Values estimated by a neural network.

CsTb3(SeO3)2F6 in P-3m1, calculated at 300 K
functional: ML-r2SCAN+U
median speed (heat carriers): 2.02 km/s